Formula & Functional & Remark & Electron barrier [eV] \\
\hline
Mo(110) (Im3̄m)/Sr₃SiO₅(100) (P4/ncc) & ML-r2SCAN+rVV10 with HSE06 band edges & this method failed a lab check & 2.89 \\
Nb₃B₄(001) (Immm)/KNO₃(112̄0) (R3m) & ML-r2SCAN+rVV10 with HSE06 band edges & this method failed a lab check & 1.03 \\
CoGa(110) (Pm3̄m)/GeO₂(100) (P4₂/mnm) & ML-r2SCAN+rVV10 with HSE06 band edges & this method failed a lab check & 0.08 \\
ScSi(111) (Cmcm)/GeO₂(100) (P4₂/mnm) & ML-r2SCAN+rVV10 with HSE06 band edges & this method failed a lab check & -0.14 \\
Pm-3m TiRu(110) on Pa-3 RuTe2(100) & ML-r2SCAN+rVV10 with HSE06 band edges & this method failed a lab check & -0.47 \\
Pnma NiGe(011) on Cc Cu2SiSe3(010) & ML-r2SCAN+rVV10 with HSE06 band edges & this method failed a lab check & 0.76 \\
Fm-3m Ag(110) on I-42d ZnSnP2(110), fit 2 & ML-r2SCAN+rVV10 with HSE06 band edges & this method failed a lab check & 0.99 \\
CoSi(110) (P2₁3)/SrS₂(100) (I4/mcm) & ML-r2SCAN+rVV10 with HSE06 band edges & this method failed a lab check & 1.75 \\
WSi₂(001) (I4/mmm)/SiO₂(101̄0) (P3₂21), lattice match 4 & ML-r2SCAN+rVV10 with HSE06 band edges & this method failed a lab check & 3.30 \\
CoPt(100) (P4/mmm)/HfO₂(111̄) (P2₁/c), lattice match 2 & ML-r2SCAN+rVV10 with HSE06 band edges & this method failed a lab check & 1.94 \\
PdTe(101̄0) (P6₃/mmc)/SrO(100) (Fm3̄m) & ML-r2SCAN+rVV10 with HSE06 band edges & this method failed a lab check & 3.67 \\
Ni₃P(110) (I4̄)/MgAl₂O₄(111) (Fd3̄m) & ML-r2SCAN+rVV10 with HSE06 band edges & this method failed a lab check & 3.70 \\
Pm-3m RuAl(110) on P41212 TeO2(100) & ML-r2SCAN+rVV10 with HSE06 band edges & this method failed a lab check & 1.93 \\
NbN(101̄0) (P6̄m2)/Cu₃VS₄(110) (P4̄3m) & ML-r2SCAN+rVV10 with HSE06 band edges & this method failed a lab check & 1.42 \\
Th(110) (Fm3̄m)/Ba₂ZnBi₂(011) (Ibam) & ML-r2SCAN+rVV10 with HSE06 band edges & this method failed a lab check & 0.08 \\
V₃B₄(001) (Immm)/C(100) (Fd3̄m), lattice match 2 & ML-r2SCAN+rVV10 with HSE06 band edges & this method failed a lab check & 4.26 \\